Zn-Cr-Co-W compound Zn3CrCo6W2 (space group #221), (111) facet by ML-r2SCAN meta-GGA -> work function 4.4 eV
Sc (scandium) (space group #194), dilute-limit Cu incorporation by ML-r2SCAN meta-GGA -> heat of solution from its element 0.2 eV
Pb(111)/YF3(001) (β-YF3 type) by ML-r2SCAN+rVV10 (remark: this method failed a lab check) -> work of separation 0.4 J/m²
crystalline NbW on amorphous Al2O3 by ML-r2SCAN meta-GGA (remark: a learned potential made the glass; this method failed a lab check) -> effective work function 4.1 eV
TiSi2(010) [Fddd]/HfSe3(001) [P21/m] by ML-r2SCAN+rVV10 with HSE06 band edges (remark: this method failed a lab check) -> electron barrier 0.2 eV
CuAu(101)/O-terminated PtCoO2(0001) (delafossite type) by ML-r2SCAN+rVV10 (remark: this method failed a lab check) -> work of separation 2.4 J/m²
SnIr2Se9 (tin iridium selenide) (space group #216) by ML-r2SCAN+rVV10 -> estimated band gap 0.0 eV
ThAl2Si2 (thorium aluminum silicide) (space group #164), (0001) facet by ML-r2SCAN meta-GGA -> work function 4.3 eV
CuGeAsBr (space group #160), neutral Ge-site vacancy (VGe), Ge-rich chemical potentials by ML-r2SCAN meta-GGA -> formation energy 1.2 eV
film of Ta3W on a-ZrO2, interfacial oxygen 4.5 nm⁻² by ML-r2SCAN meta-GGA (remark: a learned potential made the glass) -> unrelaxed work of separation 3.7 J/m²
Y2Mg4Al2SiP8 (space group #3) by ML-HSE06 hybrid DFT -> estimated band gap 1.3 eV
Cu2MnSnS4 (copper manganese tin sulfide) (space group #2) by ML-r2SCANh -> formation energy -0.6 eV/atom
Li2TiGeO5 (space group P4/nmm) by ML-r2SCAN meta-GGA -> electronic permittivity 3.5
BaMn3S4 (space group R-3m) by ML-r2SCAN+rVV10 -> formation energy -1.4 eV/atom
Y3Zr3NbB6N (space group P6/mmm), Zr and B on each other's sites, charge: 0 by ML-r2SCAN meta-GGA -> energy to exchange two nearby atoms 4.6 eV
Ca2MgAl2Si3O12 (space group #2) by ML-r2SCAN meta-GGA -> electron effective mass 0.5 m_e